A fitted model's guesses for known or invented materials (not simulated directly):

IrSn2O6(20-1) surface [C2/c]
functional: ML-DFT-r2SCAN
ionization potential (IP): 6.43 eV

Na2S2(010) surface [Pbam]
functional: ML-DFT-r2SCAN
ionization potential (IP): 3.81 eV

KMg2ScSe2S2(0001) surface [P-3m1]
functional: ML-DFT-r2SCAN
ionization potential (IP): 1.62 eV

Tl6SiGe2I6(0001) surface [P-6]
functional: ML-DFT-r2SCAN
ionization potential (IP): 4.75 eV